Machine-learning estimates, not calculations

ML-r2SCAN+rVV10 gives hexagonal LaSeF (10-10) deposited on cubic LaAlO3 (110) an interfacial work of separation of 1.04 J m-2.
ML-r2SCAN+rVV10 gives tetragonal Ta4N5 (100) deposited on cubic Ir (110) an interfacial work of separation of 3.97 J m-2.
ML-r2SCAN+rVV10 predicts that the Sr (111)/TaB (101) interface (remark: this method has passed no lab check, and failed one on pairs that react) has an interfacial work of separation of 1.92 J m-2.
ML-r2SCAN+rVV10 gives face-centered cubic Au (110) deposited on cubic NaBr (110) (remark: this method failed a lab check: work of separation) an interfacial work of separation of 0.59 J m-2.
ML-r2SCAN+rVV10 gives tetragonal PbClF (001) deposited on rhombohedral RbLuSe2 (10-11) an interfacial work of separation of 0.22 J m-2.
ML-r2SCAN+rVV10 predicts that monoclinic Ga4GeO8 (001) deposited on kesterite-type Cu2ZnGeTe4 (100) has an interfacial work of separation of 0.37 J m-2.
ML-r2SCAN+rVV10 predicts that orthorhombic YGe3 (010) deposited on hexagonal Ta2GaC (0001) has an interfacial work of separation of 4.72 J m-2.
ML-r2SCAN+rVV10 gives the Ti (0001)/V2C (110) interface (remark: this method has passed no lab check, and failed one on pairs that react) an interfacial work of separation of 4.89 J m-2.
ML-r2SCAN+rVV10 predicts that cubic PtAl (111) deposited on B32 LiGa (111) has an interfacial work of separation of 2.37 J m-2.
ML-r2SCAN+rVV10 predicts that cubic ZrIr3 (111) deposited on rhombohedral PdCoO2 (0001) has an interfacial work of separation of 5.43 J m-2.
ML-r2SCAN+rVV10 predicts that B2 HoHg (100) deposited on cubic AgBr (100) (remark: this method failed a lab check: work of separation) has an interfacial work of separation of 2.18 J m-2.
ML-r2SCAN+rVV10 predicts that rock-salt NbN (100) deposited on orthorhombic RuSb2 (110) (remark: this method failed a lab check: work of separation) has an interfacial work of separation of 1.15 J m-2.
ML-r2SCAN+rVV10 gives α-V3S (110) deposited on tetragonal RbN3 (001) (remark: this method failed a lab check: work of separation) an interfacial work of separation of 0.98 J m-2.
ML-r2SCAN+rVV10 predicts that the Ga (010)/TiO2-ended BaTiO3 (001) interface (remark: this method failed a lab check: a work of adhesion's change between two substrates) has an interfacial work of separation of 1.02 J m-2.
ML-r2SCAN+rVV10 predicts that TiSi2 (001) [Cmcm] deposited on hexagonal AuSn (10-10) has an interfacial work of separation of 1.72 J m-2.
ML-r2SCAN+rVV10 gives face-centered cubic Pd (111) deposited on W5Si3-type V5Si3 (100) an interfacial work of separation of 4.91 J m-2.